# Properties predicted by machine learning for possibly hypothetical materials

Formula	Functional	Remark	Estimated band gap including tail states [eV]
amorphous silicon lanthanum aluminum oxide (La/(Si+La+Al) = 0.37, Al/(Si+La+Al) = 0.25)	ML-HSE06	a learned potential made the glass	5.64